Surrogate-model predictions

At the ML-estimated r2SCAN+rVV10 level, orthorhombic CoAsS(010) grown on orthorhombic antiperovskite Ba₃GeO(010) shows a work of separation of 1.2 J/m².

According to ML-estimated r2SCAN+rVV10, Pm-3n V3Sb(100) on P-3m1 NiTe2(0001) has a work of separation of 2.22 J/m².

According to ML-estimated r2SCAN+rVV10, fcc Cu(100) grown on cubic GaN(110) (remark: this method failed a lab check: work of separation) has a work of separation of 1.93 J/m².

According to ML-estimated r2SCAN+rVV10, Al(111)/W-terminated CuAl2-structured W₂B(001) (remark: this method has passed no lab check, and failed one on pairs that react) has a work of separation of 4.41 J/m².

At the ML-estimated r2SCAN+rVV10 level, Sr(111)/fluorite-structured SrF₂(111) (remark: this method failed a lab check: a work of adhesion's change between two substrates) shows a work of separation of 0.49 J/m².

According to ML-estimated r2SCAN+rVV10, orthorhombic CrB(010) grown on β-Ta₂N(0001) has a work of separation of 5.81 J/m².

According to ML-estimated r2SCAN+rVV10, hexagonal CrSb(0001) grown on rhombohedral CuRhO₂(011̄2) (remark: this method failed a lab check: work of separation) has a work of separation of 2.5 J/m².

According to ML-estimated r2SCAN+rVV10, cubic TiRu(111) grown on rock-salt NbN(100) has a work of separation of 3.09 J/m².